Machine-learning estimates, not calculations

Compound	Symmetry	System	Functional	Result
diamond cubic Si	Fd-3m	C_i interstitial paired with an extra, interstitial silicon atom	ML-estimated HSE06	binding energy (positive if they attract) (C_i(0) + Si_i(0) → C_i–Si_i(0)) 3.27 eV
zinc-blende ZnS	-	complex of a Ti atom occupying a Zn site and interstitial Cr	estimated HSE06	energy released by the reaction Ti_Zn(+2) + Cr_i(+2) → Ti_Zn–Cr_i(+4) -1.55 eV
α-quartz SiO2	P3221	complex of a nitrogen atom occupying an oxygen site and silicon in place of one oxygen atom	ML-estimated HSE06	neutral binding energy 2.36 eV
4H-SiC	-	extra, interstitial F atom beside a vacant C site	ML-predicted HSE06	binding energy (positive if they attract) (v_C(0) + F_i(-1) → v_C–F_i(-1)) 1.97 eV
monoclinic ZrO2	P21/c	Mg on Zr's site next to W on Zr's site	estimated HSE06	pair binding energy for a Fermi level at mid-gap 1.09 eV
bulk hexagonal BN	-	Sc at a site normally held by B adjacent to one O atom in place of a host N atom	estimated HSE06	binding energy in the neutral charge state 2.94 eV
w-AlN	-	nearest-neighbor pair of a Sc atom occupying an Al site and Be in place of one Al atom	ML-HSE06	binding energy (positive if they attract) (Be_Al(-1) + Sc_Al(0) → Be_Al–Sc_Al(-1)) 0.1 eV
monoclinic HfO2	P21/c	N on O's site next to Te on O's site	ML-estimated HSE06	binding energy for N_O(-1) + Te_O(-2) → N_O–Te_O(-3) 0.03 eV
3C-GaP	-	Fe_Ga substitutional defect and the In-on-Ga substitution side by side	ML-predicted HSE06	binding energy (positive if they attract) (between neutral defects) 0.07 eV
corundum (Al2O3)	-	complex of substitutional Be on the Al sublattice and an extra, interstitial Cl atom	ML-HSE06	binding energy (positive if they attract) (Be_Al(-1) + Cl_i(-1) → Be_Al–Cl_i(-2)) 0.28 eV
hexagonal La2O3	-	C replacing a La atom paired with In substituting for La	ML-HSE06	neutral-state association energy 0.6 eV
diamond (C)	-	H at an interstitial site in the first coordination shell of Pt occupying one C site	ML-predicted HSE06	energy released by the reaction Pt_C(-1) + H_i(-1) → Pt_C–H_i(-2) 1.2 eV
CuAu-type InGaAs2	-	Ge on Ga's site next to W on In's site, an ordered alloy	ML-predicted HSE06	binding energy (Fermi level at mid-gap) -0.24 eV
germanium	-	B on Ge's site next to Co on Ge's site	ML-estimated HSE06	binding energy (positive if they attract) (Fermi level at mid-gap) 0.06 eV
rutile GeO2	-	C_Ge-Zr_Ge pair	surrogate HSE06	binding energy (positive if they attract) (between neutral defects) 0.41 eV
bulk 2H-WSe2	-	Nb on W's site next to Ta on W's site	surrogate HSE06	neutral binding energy -0.2 eV
zinc-blende ZnTe	-	first-neighbour pair formed by a single As atom replacing Te and Cl occupying one Te site	ML-HSE06	binding energy of the pair in charge state 0 0.46 eV
zinc-blende GaAs	-	single Hf atom replacing Ga with an extra Be atom between lattice sites as its nearest neighbour	ML-predicted HSE06	binding energy (Fermi level at the valence band's top) -0.57 eV
rutile SnO2	P42/mnm	1NN complex of a single C interstitial with substitutional Sr on the Sn site	ML-HSE06	fixed-charge binding energy (q = +3) 3.11 eV
bixbyite In2O3	Ia-3	V_In-O_i pair	ML-estimated HSE06	binding energy evaluated at the host's own trapped hole's level 0.85 eV
wurtzite GaN	-	S_N substitution next to a Na_i interstitial	estimated HSE06	pair binding energy (S_N(+1) + Na_i(+1) → S_N–Na_i(+2)) -0.42 eV
cubic BAs	F-43m	complex of Si on the As site and interstitial Cu	estimated HSE06	binding energy (positive if they attract) (Si_As(-1) + Cu_i(+1) → Si_As–Cu_i(0)) 0.84 eV
crystalline InGaZnO4, with Ga and Zn ordered in rows	-	B_Zn substitutional defect next to one Si atom in place of a host O atom	surrogate HSE06	binding energy of the neutral pair 2.19 eV
wurtzite ZnO	P63mc	C_O-Ta_Zn pair	ML-predicted HSE06	binding energy of the +2 complex 1.84 eV